Properties predicted by machine learning for possibly hypothetical materials (not calculations):

ML-r²SCAN+rVV10 run on HfS2 monolayer supported on PdTe2 finished: Wad (unrelaxed) = 0.24 J/m2